A fitted model's guesses:

Crystal & Symmetry & Case & Method & Remark & Result \\
\hline
K$_{0.5}$Ag$_{0.5}$Nb$_{0.75}$Sb$_{0.25}$O$_{3}$/BaTiO$_{3}$ heterojunction, coherently strained to (001)-oriented PbZr$_{0.25}$Sn$_{0.75}$O$_{3}$ & - & - & an ML model of a dielectric-dependent hybrid + SOC & this method failed a lab check & valence band offset of K$_{0.5}$Ag$_{0.5}$Nb$_{0.75}$Sb$_{0.25}$O$_{3}$ with respect to BaTiO$_{3}$ -0.12 eV \\
V5MoCr6 & Cmmm & (021) surface & ML-DFT (r2SCAN) & - & surface formation energy 2.71 J/m² \\
Fm-3m NaCl(110) on P42/mnm GeO2(100) & - & - & ML-r2SCAN+rVV10 & this method failed a lab check & work of separation 0.41 J/m² \\
RaY6TiAs2O20 & #100 & - & ML-DFT (r2SCAN) & - & m$_{h}$* 3.14 mₑ \\